This document contains no calculations or measurements, only machine-learned estimates of what each named method would give. Some random noise has been added.

In this work, the stepwise interstitial binding energy for interstitial N bound to a single Sb2V defect in Si (remark: all defects neutral) at the ML-HSE06 level is 2.9 eV.
Note that the ML-HSE06 neutral-pair binding energy (positive when the pair is more stable than its separate neutral parts) for the first-neighbour pair formed by F substituting for Si and a vacancy on the Si sublattice in SiGe, ordered as zinc blende (the real alloy is random) is 1.4 eV.
The ML-HSE06 binding energy for one S atom in an interstitial position adjacent to vanadium occupying one Ge site in Ge (Fd-3m) (remark: all defects neutral) is about 1.3 eV.
Density functional theory with ML-HSE06 puts the binding energy (drop in energy from two distant neutral defects to one neutral pair) for SiGe, ordered as zinc blende (the real alloy is random) with the N-on-Si substitution sitting right next to an extra Zr atom between lattice sites at about 2.0 eV.
